Estimated by a model fitted to DFT

Sn(100) on ZrO2(111) (baddeleyite structure)
functional: ML-predicted r2SCAN+rVV10
remark: this method failed a lab check: a work of adhesion's change between two substrates
W_sep: 0.46 J m⁻²